Machine-learning estimates, not calculations

ML-HSE06 predicts that a complex of an Y atom occupying a Hf lattice site and a S atom occupying an O lattice site (Y_Hf–S_O) in m-HfO2 (remark: shallow levels aren't counted) has a transition level above valence band (+5/+3) of 1.23 eV.